Machine-learning estimates for real and hypothetical materials.

formula, symmetry, functional, remark, result
Au(110) contact to 1L GeS, -, ML-r²SCAN+rVV10 with HSE06 band edges, this method failed a lab check, n-type SBH 1.02 eV
AgAuAl₂O₄, I4̄, ML-r²SCAN+rVV10, -, ΔEf -1.99 eV atom⁻¹